{"compound": "vanadyl sulfate", "space_group": "C2, #5", "method": "ML-r2SCAN and HSE06", "high-frequency dielectric constant": 3.42}